Calculated results with some random noise added

o-HfO2 (Pca2_1, orthorhombic), H_{i}–C_{O} by approximate HSE06 => (-1/-3) transition level above the valence band 4.79 eV